Estimates, from a fitted model

ML-estimated thermal conductivity [W/(m K)]:
Cd$_4$P$_2$Se$_3$I$_3$Br$_3$ 0.53
BaSr12Er2Te2Se14 1.3
SrFPbBiS$_{2.8}$O$_{0.2}$ 0.9
HoAuSb 1.9
Ca2O3 6.2
Cu$_3$NbS$_{3.89}$Se$_{0.11}$ 3.7
Ba$_4$HoO$_{10}$B$_3$ 1.5
selenium tetrafluoride (SeF$_4$) 1.3